At the ML model of the study of a defect (r2SCAN, against HSE06's band edges) level, Hᵢ in AlInCu₂Te₄ [I4̄] (remark: further charges may be stable) shows an E_f(defect) at E_F = (E_V + E_C)/2 for the most favorable chemical potentials of 1.75 eV. At the ML-r2SCAN+rVV10 with HSE06 band edges level, Ti(0001) bonded to AlF₃(101̄0) shows a Schottky barrier to the conduction band of 3.32 eV. According to ML-HSE, UYS₄ [C2/m] has an ion-clamped dielectric constant of 5.96. According to ML-r2SCAN with HSE06 band edges, Hᵢ in MnH₂Se₂O₈ [P2₁/c] (at the defect's most favorable μ limit) (remark: further charges may be stable) has a formation energy ΔE_f with the Fermi level at the center of the bandgap of 0.96 eV. According to ML-r²SCAN, Hg₇Ca₁₄Ra₇Na₁₃KAs₁₄S₁₄ [P3] has an estimated E_g of 1.05 eV. At the ML-r2SCAN and r2SCAN+rVV10 level, Sc₆YCsTe₁₁ [Pmm2] shows a low-frequency dielectric constant of 16.1. At the ML-r2SCAN+rVV10 level, As₃Te₂₅Se₇₂ glass (at.%) (remark: a learned potential made the glass) shows a formation energy of 0.10 eV per atom. According to ML-r²SCAN, AuAgGa₂Y₂ [P4/mmm] has a B_0 of 86 GPa.